Approximate values: calculated results with some random noise added.

The predicted relative energy of the most stable configuration found at 5.01 Å separation (q = -2, closest pair set to zero) for the vacancy–tellurium complex (V_Ga–Te_As) in CuAu-I ordered GaInAs₂ (an ordered alloy), using approximate r²SCAN, is about 0.51 eV.
The entry for the B-doped a-Ti₀.₅₀Si₀.₅₀/Si contact (wide sample 4, dopant on Si site 1 in the film, next to 2 Ti + 4 Si) records the approximate r²SCAN (VASP, relaxed, cells: 2) segregation energy ΔE_seg vs. bulk as -1.30 eV.
Within approximate HSE, the E_bind for n-type limit, EF = Ec (isolated defects minus complex) for the oxygen–tungsten complex (Oᵢ–W_In) in bixbyite indium oxide (Ia3̄) comes to about 3.16 eV.
Going by approximate PBE0, the (0/−) level relative to the valence band maximum for the gallium–boron complex (Ga_Si–B_Si) in α-quartz silica (remark: the host may rearrange around B_Si–Ga_Si(0)) should be 2.51 eV.
As for Ru migration by the interstitial mechanism in Al2O3 (C2/m, θ-phase, charge +1, unpaired electrons: 1), the upper bound on the migration barrier in the (2 0 1̄) plane with approximate r²SCAN comes out at about 2.22 eV.
We consider the gallium–aluminum complex (Ga_Hf–Al_Hf) in HZO (Pc, an ordered alloy), for which the approximate HSE E_bind for (Al_Hf–Ga_Hf)²⁻ from Al_Hf⁻ + Ga_Hf⁻ (isolated defects minus complex) is 0.1 eV.
In the approximate HSE description of the vacancy–nitrogen complex (V_O–N_O) in anatase titanium dioxide (I4₁/amd) (remark: N_O–v_O(+7) may not be converged; a level of N_O–v_O may be missing), the metastable (7+/6+) level's depth below the conduction band minimum is 1.54 eV.
